Machine-learning estimates, not calculations

Pm-3m HoRh(100) on I4/mcm Fe2B(001) by ML-predicted r2SCAN+rVV10 => ideal work of separation (W_sep) 4.44 J/m²
film of Pm3̄m NbRh₃ (100) on P6₃/mmc MoS₂ (0001) by ML-predicted r2SCAN+rVV10 (remark: this method failed a lab check: work of separation) => ideal work of separation (W_sep) 1.87 J/m²
film of Pnma GeS (100) on R3̄m KPrO₂ (0001) by ML-predicted r2SCAN+rVV10 => ideal work of separation (W_sep) 0.31 J/m²
film of P6₃/mmc Os (0001) on I4/mmm Bi₂O₂Te (112) by ML-predicted r2SCAN+rVV10 (remark: this method failed a lab check: work of separation) => ideal work of separation (W_sep) 1.87 J/m²
film of Fd3̄m La₂Sn₂O₇ (100) on P4/nmm BaHI (001) by ML-predicted r2SCAN+rVV10 => ideal work of separation (W_sep) 0.4 J/m²
Pm-3m BaMoO3(111) on Fd-3m C(111) by ML-predicted r2SCAN+rVV10 (remark: this method failed a lab check: work of separation) => ideal work of separation (W_sep) 3.72 J/m²
film of R3̄m As (0001) on Fm3̄m LiF (100) by ML-predicted r2SCAN+rVV10 (remark: this method failed a lab check: work of separation) => ideal work of separation (W_sep) 0.2 J/m²
film of Fm3̄m PtSn₂ (111) on I4/mcm TlInSe₂ (100) by ML-predicted r2SCAN+rVV10 (remark: this method failed a lab check: work of separation) => ideal work of separation (W_sep) 0.39 J/m²
film of Pnma Pt₃Ge₂ (101) on R3̄ CaMgC₂O₆ (101̄4) by ML-predicted r2SCAN+rVV10 (remark: this method failed a lab check: work of separation) => ideal work of separation (W_sep) 0.48 J/m²
film of Im3̄m Cs (111) on Cmce Ga (100) by ML-predicted r2SCAN+rVV10 => ideal work of separation (W_sep) 0.96 J/m²
Fm-3m La(110) on I-42d CuBSe2(101) by ML-predicted r2SCAN+rVV10 (remark: this method failed a lab check: work of separation) => ideal work of separation (W_sep) 2.18 J/m²
film of Fm3̄m NbN (100) on Cmcm Ca₃VN₃ (100) by ML-predicted r2SCAN+rVV10 (remark: this method failed a lab check: work of separation) => ideal work of separation (W_sep) 1.17 J/m²
film of I4/mcm Ta₂B (101) on I4/mmm Mn₃Ga (001) by ML-predicted r2SCAN+rVV10 => ideal work of separation (W_sep) 3.92 J/m²
P63/mmc MnBi(10-10) on R-3c AlF3(11-20) by ML-predicted r2SCAN+rVV10 (remark: this method failed a lab check: work of separation) => ideal work of separation (W_sep) 0.37 J/m²
film of P4₁2₁2 SiO₂ (100) on Fd3̄m Gd₂Ti₂O₇ (110) by ML-predicted r2SCAN+rVV10 => ideal work of separation (W_sep) 2.04 J/m²
I4/mmm ZrH2(112) on P42/mnm TaO2(100) by ML-predicted r2SCAN+rVV10 => ideal work of separation (W_sep) 1.78 J/m²
F-43m CdS(110) on C2/c LiTa3O8(110) by ML-predicted r2SCAN+rVV10 => ideal work of separation (W_sep) 0.34 J/m²
film of Pm3̄m YAg (110) on F4̄3m InSb (110) by ML-predicted r2SCAN+rVV10 (remark: this method failed a lab check: work of separation) => ideal work of separation (W_sep) 1.65 J/m²
film of P6/mmm NdGa₂ (101̄2) on F4̄3m CdSe (110) by ML-predicted r2SCAN+rVV10 (remark: this method failed a lab check: work of separation) => ideal work of separation (W_sep) 1.45 J/m²
film of Pm3̄m ScAl₃ (110) on P6̄m2 TaN (112̄0) by ML-predicted r2SCAN+rVV10 => ideal work of separation (W_sep) 3.51 J/m²
film of P6₃/mmc Ti (0001) on Pm3̄m CoGa (110) by ML-predicted r2SCAN+rVV10 => ideal work of separation (W_sep) 4.51 J/m²
film of Pm3̄n V₃Ge (110) on Pm3̄m HfRu (110) by ML-predicted r2SCAN+rVV10 => ideal work of separation (W_sep) 4.61 J/m²
film of I4/mmm TiGa₃ (001) on Cmc2₁ Y₃GaO₆ (110) by ML-predicted r2SCAN+rVV10 (remark: this method failed a lab check: work of separation) => ideal work of separation (W_sep) 1.11 J/m²
film of Fd3̄m YRh₂ (110) on Pm3̄m TiIr₃ (110) by ML-predicted r2SCAN+rVV10 => ideal work of separation (W_sep) 5.16 J/m²